bilayer VPS4
functional: ML-r2SCAN+rVV10
remark: this method failed a lab check
separation work: 0.25 J/m2

amorphous SiO₂/HfO₂ with a mixed-oxide dipole layer (75% Li, 25% Po)
functional: ML-r²SCAN
remark: a learned potential made the glass; this method failed a lab check; the HfO2 is largely crystalline
V_t shift: -1.08 V